triclinic B24H32Br2I4O6 (P-1, #2) / ML-r2SCAN+rVV10 / mean electron effective mass 5.3 m_e
orthorhombic ZnIn4CuSn2O12 (I222, #23) / ML-r2SCAN meta-GGA / mean electron effective mass 0.51 m_e
NiHfO3 (P21/m) / ML-r2SCAN+rVV10 / mean electron effective mass 3.0 m_e
tetragonal Cs3LaF7 (P-4, #81) / ML-r2SCAN meta-GGA / mean electron effective mass 18.0 m_e